| crystal | functional | remark | result |
|---|---|---|---|
| Ga0.25Al0.75As/In0.1875Al0.8125N heterojunction grown on AlN(0001) | ML-HSE06 + spin-orbit coupling | this method failed a lab check | conduction band offset of In0.1875Al0.8125N with respect to Ga0.25Al0.75As 0.01 eV |
| In0.6875Ga0.3125As/In0.5625Ga0.4375As0.125P0.875 heterojunction grown on InP(001) | ML-HSE06 + spin-orbit coupling | this method failed a lab check | conduction band offset of In0.5625Ga0.4375As0.125P0.875 with respect to In0.6875Ga0.3125As 0.51 eV |
| In0.75Ga0.25As/In0.5Al0.5As on InAs(110) | ML-HSE06 + spin-orbit coupling | this method failed a lab check | conduction band offset of In0.5Al0.5As with respect to In0.75Ga0.25As 0.51 eV |
| Al0.0625Ga0.9375As0.5625Sb0.4375/Zn0.4375Cd0.5625Te heterojunction grown on Zn0.375Cd0.625Se(001) | ML-HSE06 + spin-orbit coupling | this method failed a lab check | conduction band offset of Zn0.4375Cd0.5625Te with respect to Al0.0625Ga0.9375As0.5625Sb0.4375 0.53 eV |
| In0.3125Ga0.6875As0.375Sb0.625/In0.375Ga0.625As0.5625Sb0.4375 heterojunction grown on InP(001) | ML-HSE06 + spin-orbit coupling | this method failed a lab check | conduction band offset of In0.375Ga0.625As0.5625Sb0.4375 with respect to In0.3125Ga0.6875As0.375Sb0.625 -0.14 eV |
| Si0.375Ge0.625/Si0.0625Ge0.90625Sn0.03125 heterojunction grown on Si0.21875Ge0.78125(001) | ML-HSE06 + spin-orbit coupling | this method failed a lab check | conduction band offset of Si0.0625Ge0.90625Sn0.03125 with respect to Si0.375Ge0.625 0.17 eV |
| Si0.8125Ge0.1875/Si on InP(001) | ML-HSE06 + spin-orbit coupling | this method failed a lab check | conduction band offset of Si with respect to Si0.8125Ge0.1875 -0.08 eV |
| Si0.34375Ge0.65625/Si0.71875Ge0.28125 heterojunction grown on Ge(001) | ML-HSE06 + spin-orbit coupling | this method failed a lab check | conduction band offset of Si0.71875Ge0.28125 with respect to Si0.34375Ge0.65625 -0.37 eV |